Values estimated by a neural network:

Formula & Theory & Remark & ΔE_c (insulator minus the semiconductor) [eV] \\
\hline
a-Nb0.6Hf0.4O1.67N0.42 on GaN & ML-r2SCAN with hybrid band edges & a learned potential made the glass; this method failed a lab check & 0.43 \\
a-YO1.09N0.27 on Ge & ML-r2SCAN with hybrid band edges & a learned potential made the glass; this method failed a lab check & 1.84 \\
a-Al0.7La0.3O1.09N0.27 on InAs & ML-r2SCAN with hybrid band edges & a learned potential made the glass; this method failed a lab check & 3.20 \\
a-Cd0.6Si0.4O1.2N0.13 on 4H-SiC & ML-r2SCAN with hybrid band edges & a learned potential made the glass; this method failed a lab check & -1.21 \\
a-Hf0.9Al0.1O1.95 on InGaAs2 & ML-r2SCAN with hybrid band edges & a learned potential made the glass; this method failed a lab check & 2.93 \\
a-Nd0.5La0.5O1.5N0.17 on GaN & ML-r2SCAN with hybrid band edges & a learned potential made the glass; this method failed a lab check; 4f levels left out & 1.30 \\
amorphous Lu0.9Mg0.1O1.45 on 4H-SiC & ML-r2SCAN with hybrid band edges & a learned potential made the glass; this method failed a lab check & -0.03 \\
a-Sc0.5Ta0.5O1.71N0.19 on 4H-SiC & ML-r2SCAN with hybrid band edges & a learned potential made the glass; this method failed a lab check & 0.17 \\
amorphous P0.6Tb0.4O2.1 on GaN & ML-r2SCAN with hybrid band edges & a learned potential made the glass; this method failed a lab check; 4f levels left out & 3.84 \\
amorphous Y0.7Hf0.3O1.41N0.16 on Si & ML-r2SCAN with hybrid band edges & a learned potential made the glass; this method failed a lab check & 1.53 \\
a-Al0.8Er0.2O1.5 on GaN & ML-r2SCAN with hybrid band edges & a learned potential made the glass; this method failed a lab check; 4f levels left out & 2.32 \\
a-Sc0.9Zr0.1O1.55 on GaN & ML-r2SCAN with hybrid band edges & a learned potential made the glass; this method failed a lab check & 1.65 \\